Surrogate-model predictions

crystal; symmetry; system; theory; result
GaN; P63mc; interstitial Ru [+4], wurtzite; surrogate r2SCAN; migration barrier 2.24 eV
4H-SiC; -; Ag_C-F_Si complex; surrogate HSE06; binding energy (positive if they attract) (Ag_C(-1) + F_Si(0) → Ag_C–F_Si(-1)) 4.43 eV